Neural-network predictions for known or invented materials

1. SrTiO<sub>3</sub>–La<sub>0.5</sub>Bi<sub>0.5</sub>ScO<sub>3</sub> heterointerface (substrate: GdScO<sub>3</sub>(001)): an ML model of a dielectric-dependent hybrid with spin–orbit coupling (remark: this method failed a lab check) conduction band lineup (La<sub>0.5</sub>Bi<sub>0.5</sub>ScO<sub>3</sub> measured from SrTiO<sub>3</sub>) 0.9 eV
2. SrSn<sub>0.75</sub>Ge<sub>0.25</sub>O<sub>3</sub>–Ba<sub>0.5</sub>Ca<sub>0.5</sub>ZrO<sub>3</sub> heterointerface (substrate: K<sub>0.5</sub>Ag<sub>0.5</sub>Ta<sub>0.75</sub>Sb<sub>0.25</sub>O<sub>3</sub>(001)): an ML model of a dielectric-dependent hybrid with spin–orbit coupling (remark: this method failed a lab check) conduction band lineup (Ba<sub>0.5</sub>Ca<sub>0.5</sub>ZrO<sub>3</sub> measured from SrSn<sub>0.75</sub>Ge<sub>0.25</sub>O<sub>3</sub>) 1.7 eV
3. Ba<sub>0.5</sub>Ca<sub>0.5</sub>HfO<sub>3</sub>–BiLuO<sub>3</sub> heterointerface (substrate: NaTaO<sub>3</sub>(001)): an ML model of a dielectric-dependent hybrid with spin–orbit coupling (remark: this method failed a lab check) conduction band lineup (BiLuO<sub>3</sub> measured from Ba<sub>0.5</sub>Ca<sub>0.5</sub>HfO<sub>3</sub>) -0.9 eV
4. BaHf<sub>0.5</sub>Ti<sub>0.5</sub>O<sub>3</sub>–LaGaO<sub>3</sub> heterointerface (substrate: NaTa<sub>0.5</sub>Sb<sub>0.5</sub>O<sub>3</sub>(001)): an ML model of a dielectric-dependent hybrid with spin–orbit coupling (remark: this method failed a lab check) conduction band lineup (LaGaO<sub>3</sub> measured from BaHf<sub>0.5</sub>Ti<sub>0.5</sub>O<sub>3</sub>) 1.4 eV
5. β-AlGaO3/β-In0.25Ga1.75O3 on β-In0.25Ga1.75O3(001): an ML model of a dielectric-dependent hybrid with spin–orbit coupling (remark: this method failed a lab check) conduction band lineup (β-In<sub>0.25</sub>Ga<sub>1.75</sub>O<sub>3</sub> measured from β-AlGaO<sub>3</sub>) -1.0 eV
6. β-Al<sub>1.5</sub>Ga<sub>0.5</sub>O<sub>3</sub>–β-AlIn<sub>0.25</sub>Ga<sub>0.75</sub>O<sub>3</sub> heterointerface (substrate: β-In<sub>2</sub>O<sub>3</sub>(−201)): an ML model of a dielectric-dependent hybrid with spin–orbit coupling (remark: this method failed a lab check) conduction band lineup (β-AlIn<sub>0.25</sub>Ga<sub>0.75</sub>O<sub>3</sub> measured from β-Al<sub>1.5</sub>Ga<sub>0.5</sub>O<sub>3</sub>) -0.5 eV
7. β-Al<sub>1.5</sub>In<sub>0.25</sub>Ga<sub>0.25</sub>O<sub>3</sub>–β-Al<sub>0.75</sub>In<sub>0.25</sub>GaO<sub>3</sub> heterointerface (substrate: β-Al<sub>0.75</sub>In<sub>0.5</sub>Ga<sub>0.75</sub>O<sub>3</sub>(−201)): an ML model of a dielectric-dependent hybrid with spin–orbit coupling (remark: this method failed a lab check) conduction band lineup (β-Al<sub>0.75</sub>In<sub>0.25</sub>GaO<sub>3</sub> measured from β-Al<sub>1.5</sub>In<sub>0.25</sub>Ga<sub>0.25</sub>O<sub>3</sub>) -0.5 eV
8. β-AlIn<sub>0.25</sub>Ga<sub>0.75</sub>O<sub>3</sub>–β-AlIn<sub>0.5</sub>Ga<sub>0.5</sub>O<sub>3</sub> heterointerface (substrate: β-Ga<sub>2</sub>O<sub>3</sub>(010)): an ML model of a dielectric-dependent hybrid with spin–orbit coupling (remark: this method failed a lab check) conduction band lineup (β-AlIn<sub>0.5</sub>Ga<sub>0.5</sub>O<sub>3</sub> measured from β-AlIn<sub>0.25</sub>Ga<sub>0.75</sub>O<sub>3</sub>) -0.6 eV